Wherever a method is named below, the value is a machine-learned estimate of what it would give, not a calculation or measurement. Some random noise has been added.

If ML-predicted r²SCAN is used for the Pd_i defect at the interface between Er5Si3 (Mn5Si3 type) and Ge(111) (remark: an idealized interface), the resulting dopant segregation energy (best interface site relative to the semiconductor interior, negative if the interface is preferred) is about -2.4 eV.
When the Te-on-Si substitution at the Si(001) face beneath a layer of a-Mg0.8Al0.2O1.1 (remark: an idealized interface; a learned potential made the glass) is treated with ML-predicted r²SCAN, the best-site segregation energy is -0.39 eV.
Turning to a substitutional Te atom where V4As3 meets Si(111) (remark: an idealized interface), the ML-predicted r²SCAN segregation energy (negative when the best interface site is more stable than a site inside the semiconductor) amounts to -1.77 eV.
We report the ML-predicted r²SCAN dopant segregation energy for the Ti interstitial at the Ge(110) face beneath a layer of GdSi (FeB type) (remark: an idealized interface) as about -3.4 eV.
Using ML-predicted r²SCAN, we find that the bulk-to-interface transfer energy (dopant energy at the best interface site minus that in the semiconductor) for a single N interstitial at the Si(111) face beneath a layer of VRh3 (remark: an idealized interface) is about -1.3 eV.
For a single C atom replacing Si at the plane of contact between Pd2Si and SiGe(110) (remark: an idealized interface), ML-predicted r²SCAN gives the interfacial segregation energy as -0.60 eV.
We consider the Sb/Si(110) heterointerface hosting Cl at an interstitial site (remark: an idealized interface), for which the ML-predicted r²SCAN best-site segregation energy is -4.3 eV.
ML-predicted r²SCAN puts the segregation energy for N occupying one Si site located at the Si(110)/YC2 boundary (remark: an idealized interface) at -2.5 eV.
According to ML-predicted r²SCAN, the bulk-to-interface segregation energy for the S interstitial at the boundary between SiGe(001) and a film of W (remark: an idealized interface) equals about -1.2 eV.
For the segregation energy (best interface site versus semiconductor bulk, negative values favour pile-up) of an interstitial N atom in the interfacial region of MoN/Si(001) (remark: an idealized interface), ML-predicted r²SCAN yields -1.4 eV.
ML-predicted r²SCAN | one Na atom in an interstitial position at the interface that Si(001) forms with a-Zr0.6Tm0.4O1.54N0.17 (remark: an idealized interface; a learned potential made the glass) | dopant segregation energy | -3.7 eV
The short answer is that the ML-predicted r²SCAN segregation energy (energy change on moving the dopant from inside the semiconductor to its most stable interface site) for an interstitial O atom at the interface that Si(111) forms with Fe3Si (remark: an idealized interface) is -0.4 eV.
The value we adopt for the ML-predicted r²SCAN segregation energy (best interface site versus semiconductor bulk, negative values favour pile-up) of the C49-TiSi2/Ge(001) interface with interstitial B (remark: an idealized interface) is -2.64 eV.
